Properties predicted by machine learning (not first-principles results):

| crystal | symmetry | functional | result |
|---|---|---|---|
| Ti25Nb20Cr3Fe2 | P4/mmm, no. 123 | ML-r²SCAN | volume per atom 16.9 A^3/atom |
| Ca7Mg7Fe22O44 | P21/c, no. 14 | ML-r2SCAN+U shifted to the HSE06 gap | E_onset (direct absorption, α = 1/μm) 1.55 eV |
| LiCoIrO6 | P31c | ML-r2SCAN+U | theoretical density 6.76 g/cm³ |
| Sr3ZrScPd7 | R-3m, no. 166 | ML-r²SCAN | lowest of the three principal unscreened plasma energies 2.89 eV |